CaMg4Pd15 (P4/mmm) by ML-r2SCAN meta-GGA → resistivity–mean free path product along the best axis 9.7 ×10⁻¹⁶ Ω m²
monoclinic Al$_2$Sn$_2$O$_5$ (No. 12) by ML-r2SCAN+rVV10 → D$_{calc}$ 4.88 g/cm3
triclinic La$_2$Al$_{10}$P$_9$N$_3$(-211) surface (No. 2), from the bulk band edges by ML-r2SCAN meta-GGA → conduction band minimum below the vacuum level 3.56 eV
MnWO6 (Ama2) by ML-r2SCAN meta-GGA → maximum magnetic moment on an individual atom 1.78 μ_B
monoclinic La$_2$Pa$_2$TlIn$_2$I$_2$ (No. 5) by ML-GGA-PBEsol → E-modulus 58 GPa
orthorhombic PbVOF$_4$ (No. 43), at 300 K by ML-r2SCAN+U → four-phonon share of heat-carrying phonon scattering in per cent 19.6
cubic barium neodymium niobate (No. 225) by ML-r2SCAN meta-GGA → 12 component of the elastic stiffness tensor in Voigt notation 67 GPa
BaGaSn2TeBr7 (Pnnm) by ML-r2SCAN+rVV10 shifted to the HSE06 gap → α$_{dir}$(589 nm) 0.0 per μm
cubic Cr$_6$FeSi (No. 200) by ML-r2SCAN meta-GGA → magnon energy bandwidth 384 meV
orthorhombic LaPd$_5$Ga$_7$ (No. 44) by ML-r2SCAN meta-GGA → root mean square (RMS) electron velocity on the Fermi surface 4.24 ×10⁵ m/s
triclinic C$_{12}$H$_{40}$Ta$_2$Mn$_3$N$_8$S$_8$ (No. 2) by ML-r2SCAN+rVV10 → Curie–Weiss temperature -95 K
CoNiPdAg (I-4m2) by ML-r2SCAN meta-GGA → 33 component of the elastic stiffness tensor in Voigt notation 200 GPa